Estimates for ideal, clean interfaces

surrogate r2SCAN+rVV10 predicts that a film of Cu2ZnGeTe4 (001) on orthorhombic SrZrO3 (101) has a work of separation (WoS) of 1.19 J m⁻².